Estimates, from a fitted model

For each compound: ML-estimated Knoop hardness [GPa]; ML-estimated Debye temperature Θ_D [kelvin]; ML-estimated isotropic shear modulus [gigapascals]
B0.8Fe0.2N (P6_3mc, No. 186) | 22, 1000, 150
Al12SiSn3GeC12 | 8, 580, 90
CuZrEuS3 | 2.9, 270, 33
cobalt tetraboride | 21, 880, 160
Cu3Se4 | 1.7, 210, 18
Co5Nd2B4 | 12, 470, 90
Ti0.1V0.9C | 33, 920, 200
Mo7N3 (Pnma, No. 62) | 12, 470, 110